Estimated by a model fitted to DFT

Crystal & Symmetry & Case & Method & Remark & Result \\
\hline
wurtzite AlN & P63mc & C interstitial paired with one Zn atom in place of a host Al atom at nearest-neighbour distance & ML-estimated HSE06 & shallow levels aren't counted & transition level above valence band (-2/-3) 4.5 eV \\
quartz (SiO2) & P3221 & substitutional Sn on the Si site paired with Sr on the Si sublattice at nearest-neighbour distance & estimated HSE06 & shallow levels aren't counted & transition level above valence band (0/-1) 2.8 eV \\
anatase TiO2 & - & Mg on the Ti sublattice next to B on the Ti sublattice & ML-predicted HSE06 & shallow levels aren't counted & 0/-1 level, VBM-referenced 1.09 eV \\
polar orthorhombic HfO2 & - & aluminum at a hafnium site paired with an O_Hf substitution & estimated HSE06 & shallow levels aren't counted & position of the -2/-3 level above the VBM 3.42 eV \\
3C-SiC & - & Ba on C's site next to Ge on Si's site & ML-HSE06 & shallow levels aren't counted & thermodynamic charge transition level (0/-1) from the valence band 1.71 eV \\
zinc-blende GaAs & - & tantalum substituting for gallium paired with the arsenic vacancy & ML-estimated HSE06 & shallow levels aren't counted & position of the +1/0 level above the VBM 0.78 eV \\
wurtzite BeO & P63mc & N_O substitutional defect as a nearest neighbour of a single Ge atom replacing Be & ML-predicted HSE06 & shallow levels aren't counted & -1/-3 level, VBM-referenced 8.81 eV \\